Estimated by a model fitted to DFT

crystal; symmetry; system; theory; remark; result
rutile SnO2; -; Sb on the Sn sublattice next to C at a site normally held by Sn; ML-HSE06; -; binding energy when E_F lies at mid-gap 0.31 eV
monoclinic HfO2; -; nearest-neighbor pair of a Mo atom occupying a Hf site and La at a Hf site; surrogate HSE06; -; pair binding energy (La_Hf(-1) + Mo_Hf(+2) → La_Hf–Mo_Hf(+1)) 0.67 eV
2H-WSe2; -; substitutional B on the W site with H at an interstitial site as its nearest neighbour; ML-predicted HSE06; -; binding energy of the neutral pair 1.96 eV
Sc2O3; Ia-3; Fe hopping via vacancies, bixbyite, on Sc's site, paired with a vacancy of Sc, charge -2; ML-estimated r2SCAN; -; long-range migration barrier 2.41 eV
rhombohedral perovskite LaAlO3; -; Li_Al-Al_i pair; surrogate HSE06; shallow levels aren't counted; transition level above valence band (+1/-1) 5.04 eV
4H-SiC; P63mc; K occupying one C site as a nearest neighbour of the Al_Si substitutional defect; ML-predicted HSE06; shallow levels aren't counted; thermodynamic charge transition level (-2/-3) from the valence band 2.78 eV
wurtzite AlN; -; nearest-neighbour configuration of one Sc atom in place of a host Al atom and a single In atom replacing Al; estimated HSE06; -; binding energy associated with In_Al(0) + Sc_Al(0) → In_Al–Sc_Al(0) -0.04 eV
zinc-blende InP; -; Ga on P's site next to Y on In's site; ML-estimated HSE06; shallow levels aren't counted; +4/+2 level below the conduction band minimum 1.31 eV
anatase TiO2; I41/amd; Sn on the Ti site beside Al on the Ti site; surrogate HSE06; -; binding energy (positive if they attract) (Fermi level at the host's own trapped hole's level) 0.18 eV
fluorite CeO2; -; nearest-neighbor pair of a vacant cerium site and nitrogen replacing an oxygen atom; ML-predicted HSE06; shallow levels aren't counted; -1/-5 level relative to the VBM 2.65 eV
bixbyite In2O3; -; K on In's site next to interstitial Be; estimated HSE06; -; binding energy (positive if they attract) (between neutral defects) 5.43 eV
orthorhombic YF3; -; S_i [+2]; surrogate r2SCAN; -; long-range migration barrier 1.27 eV
alpha-GaN; -; aluminum substituting for gallium paired with strontium in place of one gallium atom; ML-estimated HSE06; shallow levels aren't counted; ε(+1/0) above the valence band maximum 0.25 eV
h-BN; P63/mmc; Ca_B-Si_B complex; ML-HSE06; -; binding energy (attraction positive) for Ca_B(+1) + Si_B(+1) → Ca_B–Si_B(+2) 0.05 eV
MgO; -; Sc_int^+1, rock-salt; ML-predicted r2SCAN; -; rate-limiting migration barrier 1.63 eV
α-Al2O3; -; Zn_Al-Na_i pair; estimated HSE06; -; stabilization energy of the pair in Zn_Al(-1) + Na_i(+1) → Zn_Al–Na_i(0) 0.71 eV
AlAs; -; +1 state of Au on interstitial sites, zinc-blende; ML-predicted r2SCAN; -; energy barrier for diffusion (excluding formation) 0.49 eV
Si2N2O; Cmc21; substitutional Na on the Si site and the Mg-on-Si substitution on neighbouring sites; ML-HSE06; -; binding energy of the pair in charge state -1 1.78 eV
diamond cubic Si; -; substitutional boron complexed with a vanadium interstitial; ML-HSE; -; Eb ((B_{Si}-vanadium_{i})⁺ formed from B_{Si}⁻ + vanadium_{i}²⁺, > 0 is attractive) 0.96 eV
α-quartz SiO2; -; Nb_Si-Y_Si pair; ML-predicted HSE06; -; charge-conserving binding energy for Nb_Si(0) + Y_Si(-1) → Nb_Si–Y_Si(-1) 0.34 eV
wurtzite ZnO; -; C on the Zn sublattice directly beside the Cu_Zn substitutional defect; estimated HSE06; shallow levels aren't counted; transition level above valence band (+1/0) 2.44 eV
InGaZnO4; P2/m; F on O's site next to interstitial vanadium (V, which isn't a vacancy), an ordered alloy; estimated hybrid DFT (HSE06); -; binding energy (positive if they attract) (F_O(+1) + vanadium_i(+1) → F_O–vanadium_i(+2)) -0.19 eV
Cu2O; Pn-3m; B at a site normally held by Cu directly beside La substituting for Cu; estimated HSE06; -; binding energy (positive if they attract) (between neutral defects) -0.57 eV
cubic Y2O3; Ia-3; Ti on the Y sublattice as a nearest neighbour of the Ni-on-Y substitution; ML-predicted HSE06; shallow levels aren't counted; energy of the -1/-2 transition above the valence band top 4.43 eV